Approximate values from a learned model for possibly hypothetical materials

We ran ML-r2SCAN on amorphous silicon tantalum strontium oxynitride (Si$_{0.52}$Ta$_{0.4}$Sr$_{0.08}$O$_{1.173}$N$_{0.631}$) (remark: a learned potential made the glass) and found that its estimated band gap (tail states included) is 2.53 eV.

We ran ML-HSE06 on a-Te$_{0.56}$Al$_{0.44}$O$_{1.78}$ (remark: a learned potential made the glass) and found that its estimated band gap (tail states included) is 3.75 eV.

When a-Te$_{0.46}$Ge$_{0.31}$Sb$_{0.23}$ is calculated with ML-r2SCAN+D3 (remark: a learned potential made the glass), the estimated bandgap without tail states is 0.93 eV.

When a-Ti$_{0.5}$Mg$_{0.32}$Si$_{0.11}$Sr$_{0.07}$O$_{1.61}$ is calculated with ML-HSE06 (remark: a learned potential made the glass), the estimated band gap (tail states included) is 4.34 eV.